Machine-learning estimates, not calculations

formula & functional & work of separation [J/m²] \\
\hline
cubic iridium(110)/pyrite cobalt disulfide (100) & ML-r2SCAN+rVV10 & 2.74 \\